Task: estimate the ML-HSE06 with spin–orbit coupling result for the InxAl1−xAs (x = 0.4375)/Al0.75Ga0.25As0.875Sb0.125 interface on GaAs(001) (remark: this method failed a lab check).
Answer: conduction band step from In0.4375Al0.5625As to Al0.75Ga0.25As0.875Sb0.125 0.0 eV

Task: estimate the ML-r2SCAN+rVV10 result for non-crystalline 72.1SnO2–18.6MgO–6Ga2O3–3.3Ta2O5 (mol%) (remark: a learned potential made the glass).
Answer: Young's modulus of elasticity 128 GPa